Estimated by a model fitted to DFT

Task: estimate the surrogate r2SCAN+rVV10 result for a film of InP(111)B on CaIn2P2(0001).
Answer: work of separation W_sep 1.89 J/m2

Q: What does surrogate r2SCAN+rVV10 give for a film of CaTe(100) on CaCl2(100)?
A: The work of separation W_sep is 0.27 J/m2.

Task: estimate the surrogate r2SCAN+rVV10 result for a film of Mo3Si(100) on Ti3Se4(10-10).
Answer: work of separation W_sep 2.29 J/m2

Task: estimate the surrogate r2SCAN+rVV10 result for a film of MoP2(010) on Ag3Sn(100).
Answer: work of separation W_sep 1.47 J/m2

Task: estimate the surrogate r2SCAN+rVV10 result for a film of Pb(110) on PtGeSe(010) (remark: this method failed a lab check: work of separation).
Answer: work of separation W_sep 0.91 J/m2

Q: What does surrogate r2SCAN+rVV10 give for a film of HoTl(111) on YB12(111)?
A: The work of separation W_sep is 3.7 J/m2.

Task: estimate the surrogate r2SCAN+rVV10 result for a film of Cr2AlC(0001) on Sr(10-11).
Answer: work of separation W_sep 2.14 J/m2

Q: What does surrogate r2SCAN+rVV10 give for CuAu(101)/OsO2(101) (remark: this method has passed no lab check, and failed one on pairs that react)?
A: The work of separation W_sep is 1.62 J/m2.

Task: estimate the surrogate r2SCAN+rVV10 result for a film of Nb(110) on Nb3Al2C(100).
Answer: work of separation W_sep 4.18 J/m2

Q: What does surrogate r2SCAN+rVV10 give for P-62m Pt2Ge(10-10) on Pm-3m Ca3SnO(100) (remark: this method failed a lab check: work of separation)?
A: The work of separation W_sep is 1.75 J/m2.

Task: estimate the surrogate r2SCAN+rVV10 result for a film of BaNb4O6(001) on SnO(001) (remark: this method failed a lab check: work of separation).
Answer: work of separation W_sep 0.57 J/m2

Q: What does surrogate r2SCAN+rVV10 give for a film of PtGe(011) on TiRu(100)?
A: The work of separation W_sep is 3.65 J/m2.